Output of a DFT surrogate.

Calculations on a-As–Sb–Se–S (17 at.% As, 27 at.% Sb, 26 at.% Se and 30 at.% S) with ML-HSE06 (remark: a learned potential made the glass) yield an estimated gap without tail states of 2.11 eV.

Calculations on a-Ga–Ge–Te (10 at.% Ga, 35 at.% Ge and 55 at.% Te) with ML-r2SCAN+D3 (remark: a learned potential made the glass) yield an estimated gap without tail states of 1.00 eV.

With ML-r2SCAN+D3, we obtain for a-As–Se (35 at.% As and 65 at.% Se) (remark: a learned potential made the glass) an estimated gap without tail states of 1.67 eV.

With ML-r2SCAN, we obtain for a-GeON (35.5 at.% Ge, 51.6 at.% O and 12.9 at.% N) (remark: a learned potential made the glass) an estimated electronic band gap taking tail states into account of 2.72 eV.

With ML-r2SCAN+D3, we obtain for amorphous Te34Si29Ga37 (remark: a learned potential made the glass) an estimated gap without tail states of 1.40 eV.

With ML-HSE06, we obtain for amorphous silicon magnesium lanthanum aluminum oxide (Mg/(Si+Mg+La+Al) = 0.29, La/(Si+Mg+La+Al) = 0.19, Al/(Si+Mg+La+Al) = 0.08) (remark: a learned potential made the glass) an estimated electronic band gap taking tail states into account of 5.59 eV.

With ML-r2SCAN+D3, we obtain for a-Ga–Ge–Te–S (5 at.% Ga, 15 at.% Ge, 19 at.% Te and 61 at.% S) (remark: a learned potential made the glass) an estimated gap without tail states of 1.53 eV.

Calculations on a-As–Te–S (37 at.% As, 14 at.% Te and 49 at.% S) with ML-r2SCAN+D3 (remark: a learned potential made the glass) yield an estimated gap without tail states of 1.67 eV.

With ML-r2SCAN+D3, we obtain for a-Ga–Ge–Sb–S (20 at.% Ga, 47 at.% Ge, 5 at.% Sb and 28 at.% S) (remark: a learned potential made the glass) an estimated gap without tail states of 1.46 eV.

Calculations on amorphous silicon scandium oxide (Sc/(Si+Sc) = 0.17) with ML-HSE06 (remark: a learned potential made the glass) yield an estimated electronic band gap taking tail states into account of 5.84 eV.

Calculations on a-SiTaAlON (19 at.% Si, 12.5 at.% Ta, 2.4 at.% Al, 52.9 at.% O and 13.2 at.% N) with ML-r2SCAN (remark: a learned potential made the glass) yield an estimated electronic band gap taking tail states into account of 2.72 eV.

Calculations on a-Ge–S (26 at.% Ge and 74 at.% S) with ML-r2SCAN+D3 (remark: a learned potential made the glass) yield an estimated gap without tail states of 2.44 eV.